Machine-learning estimates, not calculations

{"compound": "ZrO2", "space_group": "P21/c", "system": "interstitial Na diffusion, monoclinic, charge +1", "method": "ML-HSE06", "hopping barrier for long-range diffusion [eV]": 1.99}
{"compound": "monoclinic HfO2", "space_group": "P21/c", "system": "single F interstitial and the Cu-on-Hf substitution side by side", "method": "estimated HSE06", "binding energy of the complex formed via Cu_Hf(-1) + F_i(0) → Cu_Hf–F_i(-1) [eV]": 1.36}